Y2ScAlIn in P4/mmm, (001) surface by an ML model of the study of adsorption in HSE06+D4 (starting from r2SCAN+rVV10's structures) => O* adsorption energy ΔE_ads (hybrid DFT, HSE06+D4) -3.02 eV
Rb3Sn2ClO7 in C2/m by ML-r²SCAN (remark: without LO-TO splitting) => highest Γ-point phonon frequency 856 1/cm
a-Ge11Te7Se82 by ML-r2SCAN+rVV10 (remark: a learned potential made the glass) => energy of formation 0.00 eV per atom
crystalline CrAl/a-ZrO2 gate stack by ML-r²SCAN (remark: a learned potential made the glass) => work of separation with slabs frozen at the interface geometry 2.62 J m-2